According to ML-r2SCAN+rVV10 with HSE06 band edges, Pm-3m HoHg(110) on P63mc CdS(11-20) (remark: this method failed a lab check; 4f levels left out) has an E_c − E_F at the interface of -0.11 eV.
At the ML-r2SCAN+rVV10 with HSE06 band edges level, a cubic Li(110)/hexagonal WS₂(0001) stack (remark: this method failed a lab check) shows an E_c − E_F at the interface of 0.47 eV.